Estimated by a model fitted to DFT

1. hexagonal AlB2 (10-12) deposited on trigonal BaZnO2 (01-12): surrogate r2SCAN+rVV10 (remark: this method failed a lab check: work of separation) ideal work of separation 1.64 J/m²